Estimated by a model fitted to DFT

compound	system	method	remark	-4/-5 level, VBM-referenced [eV]
monoclinic HfO2	C_Hf-Si_Hf complex	ML-estimated HSE06	shallow levels aren't counted	5.4